Properties predicted by machine learning for real and hypothetical materials (not simulated directly)

With ML-r2SCAN meta-GGA, we obtain for the interface between Lu3Si and amorphous ZrO2 (remark: a learned potential made the glass) an ideal work of separation with unrelaxed surfaces of 4.55 J/m^2.